Within ML-r2SCAN+rVV10, OSeZr (Cc, No. 9) (at 300 K) is found to have a phonon frequency at which cumulative κ_lat reaches 50% of the total of 54.6 cm-1.
NaS₈Sb₄Tl₃ (R-3m, No. 166) (at 300 K) was studied in ML-r2SCAN+rVV10, where its phonon frequency at which cumulative κ_lat reaches 50% of the total equals 39.2 cm-1.
GaS₅ScSr₂ (Cmc2₁, No. 36) (at 300 K) was studied in ML-r²SCAN, where its phonon frequency at which cumulative κ_lat reaches 50% of the total equals 51.1 cm-1.
Within ML-r2SCAN+U, CoF₄Rb (P2₁/c, No. 14) (at 300 K) is found to have a phonon frequency at which cumulative κ_lat reaches 50% of the total of 59.7 cm-1.
BaSr3Hf3TiS11 (P-1) (at 300 K) was studied in ML-r²SCAN, where its phonon frequency at which cumulative κ_lat reaches 50% of the total equals 39.5 cm-1.
GaMgO₆Ta₂ (R3, No. 146) (at 300 K) was studied in ML-r2SCAN+U, where its phonon frequency at which cumulative κ_lat reaches 50% of the total equals 45.1 cm-1.
Within ML-r²SCAN, BrNd₃O₈Si₂ (Pnma, No. 62) (at 300 K) is found to have a phonon frequency at which cumulative κ_lat reaches 50% of the total of 49.8 cm-1.
ClCuH₂KO₆Se₂ (P2/c, No. 13) (at 300 K) was studied in ML-r2SCAN+U, where its phonon frequency at which cumulative κ_lat reaches 50% of the total equals 40.0 cm-1.
Within ML-r²SCAN, Mg₆O₈Zr (Fm-3m, No. 225) (at 300 K) is found to have a phonon frequency at which cumulative κ_lat reaches 50% of the total of 95 cm-1.
Ca₃HgSrTe₅ (P6₃, No. 173) (at 300 K) was studied in ML-r2SCAN+rVV10, where its phonon frequency at which cumulative κ_lat reaches 50% of the total equals 27.1 cm-1.
GeRb₄SiTe₁₀ (P4/mmm, No. 123) (at 300 K) was studied in ML-r2SCAN+rVV10, where its phonon frequency at which cumulative κ_lat reaches 50% of the total equals 20.9 cm-1.
CA2 (CaAl₄O₇) (Pnma, No. 62) (at 300 K) was studied in ML-r²SCAN, where its phonon frequency at which cumulative κ_lat reaches 50% of the total equals 92 cm-1.